{"formula": "monoclinic Li2Sr2ZrS5", "sg": "C2/m, No. 12", "xc": "ML-GW (G0W0 from r²SCAN)", "predicted band gap [eV]": 2.44}
{"formula": "tetragonal Zn4PdRh2N8", "sg": "I4/m, No. 87", "xc": "ML-DFT-r2SCAN", "intrinsic resistivity at 300 K [uOhm cm]": 60}
{"formula": "monoclinic disodium trisulfide", "sg": "C2, No. 5", "xc": "ML-DFT-HSE06", "predicted band gap [eV]": 2.23}
{"formula": "orthorhombic BaMg2Tl2", "sg": "Pnma, No. 62", "xc": "ML-DFT-r2SCAN", "E_f [eV atom⁻¹]": -0.34}
{"formula": "rhombohedral Sc3TiO6", "sg": "R3, No. 146", "xc": "ML-DFT-HSE06", "predicted band gap [eV]": 2.25}
{"formula": "R-3m Sb(0001) on Amm2 BaTiO3(010), fit 3", "xc": "ML-r²SCAN+rVV10 with HSE06 band edges", "remark": "this method failed a lab check", "electron injection barrier [eV]": 0.62}
{"formula": "BaMoO4", "sg": "P4/nbm", "case": "O vacancy", "xc": "ML-DFT-HSE06", "remark": "further charges may be stable", "E(0/−) - E_VBM [eV]": 5.06}
{"formula": "cubic Ho12ZnBi10", "sg": "I-43d, No. 220", "xc": "ML-DFT-r2SCAN", "rigidity modulus [GPa]": 34.9}
{"formula": "film of Ir(001) on Nb-terminated NbB2(0001)", "xc": "ML-r²SCAN+rVV10", "remark": "this method failed a lab check", "interfacial work of separation [J/m2]": 6.59}
{"formula": "Pt6Al3Y2Si", "sg": "P21", "case": "(001) surface", "xc": "ML-DFT-PBEsol", "workfunction [eV]": 4.16}
{"formula": "Te0.46Ge0.29Si0.25 glass", "xc": "ML-DFT-r2SCAN", "remark": "a learned potential made the glass", "low-frequency dielectric constant": 18.1}
{"formula": "trigonal Sc9Ag2B3PbSe20", "sg": "P-3m1, No. 164", "xc": "ML-r²SCAN and HSE06", "electronic contribution to the dielectric constant": 7.47}
{"formula": "(0001) trigonal InPbTaO6 surface", "sg": "P312, No. 149", "xc": "ML-DFT-r2SCAN", "VBM depth below vacuum [eV]": 7.70}
{"formula": "film of Bi(0001) on CoSi(110)", "xc": "ML-r²SCAN+rVV10", "remark": "this method failed a lab check", "interfacial work of separation [J/m2]": 0.90}
{"formula": "(311) cubic CaNi4Zn surface", "sg": "F-43m, No. 216", "xc": "ML-DFT-r2SCAN", "workfunction [eV]": 3.55}
{"formula": "monolayer WS2 on Ag(110)", "xc": "ML-r²SCAN+rVV10", "unrelaxed W_sep [J/m2]": 0.70}